Calculated results with some random noise added

When a Ti–C defect pair (Ti_Hf–C_O) in polar orthorhombic HfO2 [Pca21] is calculated with approximate HSE06, the association energy for (C_O–Ti_Hf)[-2] formed from C_O[-2] + Ti_Hf[0] (> 0 is attractive) is 0.59 eV.